According to ML-DFT-r2SCAN, Sr4GeC2Br [P-6m2] has a Drude plasma energy ħΩ_p of 2.3 eV. At the ML-r²SCAN+rVV10 level, a film of Ga (010) on NaTaO3 (010) (orthorhombic perovskite structure) (remark: this method failed a lab check) shows a work of interfacial separation per unit area of 0.6 J/m2. According to ML-r²SCAN with hybrid band edges, the a-Si0.8Al0.2N1.27/Si heterojunction (remark: a learned potential made the glass; this method failed a lab check) has a conduction-band edge of Si0.8Al0.2N1.27 above that of Si of 1.5 eV. At the ML-DFT-r2SCAN level, tetragonal WCaS4(100) [#141] (from the bulk band edges) shows an ionization potential of 6.7 eV. At the ML-r²SCAN+rVV10 with HSE06 band edges level, ZrSiO4 (110) grown on GdNbO4 (010) (remark: 4f levels left out) shows a valence-band edge of ZrSiO4 above that of GdNbO4 of -0.4 eV. According to ML-DFT-r2SCAN, a-Zr0.79Sc0.21O0.758N0.758 (remark: a learned potential made the glass) has an ε(0) of 29. At the ML-r²SCAN+rVV10 level, the monoclinic MoO2 (10-1)/KI (100) interface (remark: this method failed a lab check) shows an interface separation energy of 0.4 J/m2. At the ML-r²SCAN+rVV10 level, monoclinic BeAsS3 [#12] shows a compression modulus of 32 GPa. According to ML-r²SCAN with HSE06 band edges, Ni on Pb's site in PbSeO3 [P21/m] (in the growth that favours it most) (remark: further charges may be stable) has a ΔHf (EF = E_VBM + Eg/2) of 1.2 eV. According to ML-DFT-r2SCAN, rhombohedral Nb2TmRbO5 [#166] (remark: without LO-TO splitting) has a highest optical phonon frequency at Γ of 695 cm⁻¹. According to ML-DFT-r2SCAN, trigonal AlMnLa2Ge2 [#156] has a modulus of rigidity of 46 GPa. At the ML-r²SCAN+rVV10 level, Pd(111) on RuO2(110) (rutile structure) (remark: this method failed a lab check) shows a work of interfacial separation per unit area of 1.9 J/m2.